Approximate values: calculated results with some random noise added.

The approximate HSE functional places the energy relative to the main interface site (in place of Ge, in the first atomic layer of Ge) for B replacing Ge or Si at the interface between Ge and the Si(110) substrate (1.59 x 10^14 cm^-2) at about 0.1 eV.
The approximate PBE0 transition level above valence band (+1/0) for a hafnium–oxygen divacancy in monoclinic hafnium(IV) oxide (P21/c, no. 14) (remark: the host may rearrange around v_Hf–v_O(+1); the host may rearrange around v_Hf–v_O(0)) is 2.04 eV.
For interstitial H next to interstitial H in zinc-blende GaSb (F-43m), approximate HSE gives the binding energy (positive if they attract) (Fermi level at the valence band's top) as about 1.08 eV.
Approximate r2SCAN+rVV10 with HSE06 band edges predicts the valence offset (film less substrate) for zircon-type HfSiO4(110) on top of tetragonal MnF2(101) to be -1.17 eV.
This section concerns the InAs/GaSb(001) heterojunction with an interfacial P_Sb defect (0.66 x 10^14 cm^-2), whose shift of the band offsets (InAs less GaSb) in approximate r²SCAN is about 0.00 eV.
Density functional theory with approximate r²SCAN puts the segregation energy (from the interior of GaAs) for Be in place of Ga or In at the interface of In0.5Ga0.5P on GaAs(001) (1.56×10¹⁴ per cm²) at -0.04 eV.
